# Values estimated by a neural network (not calculations)

Crystal  Functional  Remark  Energy of formation from the elements [eV atom⁻¹]
amorphous As28Ge40S32  ML-r²SCAN+rVV10  a learned potential made the glass  -0.06
amorphous In65Zn20Sn15 oxide  ML-r²SCAN+rVV10  a learned potential made the glass  -1.74
B<sub>28</sub>Co<sub>63</sub>Ti<sub>9</sub> metallic glass  ML-DFT (r2SCAN)  a learned potential made the glass  -0.11
amorphous Cu83Sr17  ML-DFT (r2SCAN)  a learned potential made the glass  0.03
a-Hf<sub>0.96</sub>Si<sub>0.04</sub>O<sub>2</sub>  ML-r²SCAN+rVV10  a learned potential made the glass  -3.70
a-Ge<sub>18</sub>Sb<sub>39</sub>Se<sub>14</sub>Te<sub>29</sub>  ML-r²SCAN+rVV10  a learned potential made the glass  0.02
amorphous Co32La27Al28Zr13 oxide  ML-r²SCAN+rVV10  a learned potential made the glass  -3.09
amorphous Si52Al40P8 oxide  ML-r²SCAN+rVV10  a learned potential made the glass  -2.98
amorphous Al43Ti26Hf23Sc8 oxide  ML-r²SCAN+rVV10  a learned potential made the glass  -3.42
a-Ge<sub>41</sub>P<sub>19</sub>Te<sub>40</sub>  ML-r²SCAN+rVV10  a learned potential made the glass  0.11
a-Mg<sub>0.48</sub>Zn<sub>0.28</sub>Ga<sub>0.14</sub>Al<sub>0.1</sub>O<sub>1.12</sub>  ML-r²SCAN+rVV10  a learned potential made the glass  -2.41
amorphous Pd62Na26Nb12 oxide  ML-r²SCAN+rVV10  a learned potential made the glass  -1.41
a-Zr<sub>0.58</sub>B<sub>0.23</sub>Ti<sub>0.19</sub>O<sub>1.885</sub>  ML-r²SCAN+rVV10  a learned potential made the glass  -3.35
amorphous Mg39In27Zn25Ga9 oxide  ML-r²SCAN+rVV10  a learned potential made the glass  -2.12
Fe<sub>18</sub>In<sub>13</sub>Ni<sub>69</sub> metallic glass  ML-DFT (r2SCAN)  a learned potential made the glass  0.06
amorphous N90Ta10 oxide  ML-r²SCAN+rVV10  a learned potential made the glass  -1.26
Fe<sub>73</sub>Hf<sub>9</sub>La<sub>18</sub> metallic glass  ML-DFT (r2SCAN)  a learned potential made the glass  0.12
a-Si<sub>0.79</sub>Y<sub>0.21</sub>O<sub>x</sub>N<sub>y</sub> (N/(N+O) = 0.35)  ML-r²SCAN+rVV10  a learned potential made the glass  -2.42
amorphous Si54Zr28Al10Sr8 oxynitride with 28% N  ML-r²SCAN+rVV10  a learned potential made the glass  -2.63
a-Ge<sub>0.58</sub>Zr<sub>0.3</sub>Si<sub>0.12</sub>O<sub>2</sub>  ML-r²SCAN+rVV10  a learned potential made the glass  -2.42
amorphous Hf46Al33Ti11Ge10 oxide  ML-r²SCAN+rVV10  a learned potential made the glass  -3.33
amorphous Si90Ta10 oxide  ML-r²SCAN+rVV10  a learned potential made the glass  -2.98
a-As<sub>29</sub>Sb<sub>14</sub>Te<sub>57</sub>  ML-r²SCAN+rVV10  a learned potential made the glass  0.08
a-Zn<sub>0.65</sub>W<sub>0.19</sub>In<sub>0.11</sub>Ba<sub>0.05</sub>O<sub>1.435</sub>  ML-r²SCAN+rVV10  a learned potential made the glass  -1.87